Estimates for ideal, clean interfaces

the WC-type molybdenum phosphide (0001)/trigonal germanium dioxide (10$\bar{1}$0) interface was studied in ML-predicted r2SCAN+rVV10 (remark: this method failed a lab check: work of separation), where its work of separation equals 3.5 J/m². the rhombohedral aluminum fluoride (01$\bar{1}$2)/perovskite neodymium scandate (001) interface was studied in ML-predicted r2SCAN+rVV10, where its work of separation equals 1.3 J/m². Within ML-predicted r2SCAN+rVV10, the monoclinic zirconium tritelluride (001)/hexagonal BaAgP(0001) interface (remark: this method failed a lab check: work of separation) is found to have a work of separation of 0.8 J/m². Within ML-predicted r2SCAN+rVV10, the cubic TiIr$_{3}$(110)/hexagonal zirconium diboride (10$\bar{1}$1) interface is found to have a work of separation of 4.8 J/m². the orthorhombic V$_{3}$B$_{4}$(001)/rhombohedral CuRhO$_{2}$(10$\bar{1}$4) interface was studied in ML-predicted r2SCAN+rVV10 (remark: this method failed a lab check: work of separation), where its work of separation equals 4.5 J/m². the hexagonal Pt$_{2}$Si$_{3}$(0001)/hexagonal indium nitride (10$\bar{1}$0) interface was studied in ML-predicted r2SCAN+rVV10 (remark: this method failed a lab check: work of separation), where its work of separation equals 2.5 J/m². Pbam Bi2Al4O9(010) on P21/c LaTaO4(001) was studied in ML-predicted r2SCAN+rVV10, where its work of separation equals 1 J/m². the rhombohedral SrSn$_{2}$As$_{2}$(0001)/bcc sodium(110) interface was studied in ML-predicted r2SCAN+rVV10, where its work of separation equals 0.6 J/m².